crystal, space group, method, Young's modulus [GPa]
Hf6AlN4, No. 166, ML-DFT (PBEsol), 308
MnNiCoAg, Pmmm, ML-r2SCAN meta-GGA, 165